Task: estimate the ML-r²SCAN+rVV10 with HSE06 band edges result for R-3m CaCN2(01-12) on Fm-3m TbN(100) (remark: 4f levels left out).
Answer: barrier height for holes going from CaCN2 to TbN -1.98 eV

Q: What does ML-r²SCAN+rVV10 with HSE06 band edges give for the I4/mmm Cs2HgO2(001)/Cmc21 BaMgF4(010) heterojunction?
A: The barrier height for holes going from Cs2HgO2 to BaMgF4 is 5.43 eV.